a SrGa4(112) contact on RhF3(0001) was studied in ML-r2SCAN+rVV10 with HSE06 band edges (remark: this method failed a lab check), where its electron Schottky barrier equals 1.0 eV.
The Ga–Sn exchange defect in Ga1 Sn1 (P6/mmm) (charge: 0) was studied in ML-r²SCAN, where its energy cost of swapping two nearby atoms equals 0.5 eV.
Cl1 Ga1 Ni1 S2 (I4mm) was studied in ML-r2SCAN+rVV10, where its m_e* equals 1.6 mₑ.
Within ML-r2SCAN+rVV10, Ti2C(100) covered by SrO2(001) (remark: this method failed a lab check) is found to have an interfacial work of separation of 5.6 J/m².
Within ML-r²SCAN, Ba5 N6 Si2 (C2/c) is found to have a formation energy of -1.1 eV per atom.
Within ML-r²SCAN, Hf12Ag3Au (P-4m2) is found to have an unscreened plasma frequency of 2.8 eV.
Within ML-DD-RSH-CAM, Fe_W in Mg3 N4 W1 (Pmn2_1) (remark: further charges may be stable) is found to have a (0/-1) CTL above the VBM of 1.9 eV.
Within ML-r2SCAN+rVV10, a-Al0.27Te0.36S0.37 (remark: a learned potential made the glass) is found to have a dens. of 4.0 g/cm3.